# Values estimated by a neural network (not simulated directly)

With ML-r2SCAN+rVV10, we obtain for Pt3Sn(111) on SnO(001) (litharge structure) (remark: this method failed a lab check) an ideal work of separation of 1.52 J/m2.

With ML-r2SCAN+rVV10, we obtain for Au(001) bonded to GaPO4(01−12) (remark: this method failed a lab check) an ideal work of separation of 0.59 J/m2.

Calculations on Re(0001) on C(110) (diamond structure) with ML-r2SCAN+rVV10 (remark: this method failed a lab check) yield an ideal work of separation of 5.39 J/m2.

Calculations on W(110) bonded to TaSi2(10−11) with ML-r2SCAN+rVV10 (remark: this method failed a lab check) yield an ideal work of separation of 4.46 J/m2.